Machine-learning estimates (not first-principles results):

| Formula | Method | Remark | Result |
|---|---|---|---|
| non-crystalline TeO2–GeO2–WO3–In2O3 (53.3 mol% TeO2, 27.7 mol% GeO2, 16.4 mol% WO3, 2.6 mol% In2O3) | ML-r2SCAN+rVV10 | a learned potential made the glass | density 5.46 g/cm^3 |
| InN(10-10) with a KO(010) overlayer | ML-r2SCAN+rVV10 with HSE06 band edges | - | Ev(KO) - Ev(InN) -0.46 eV |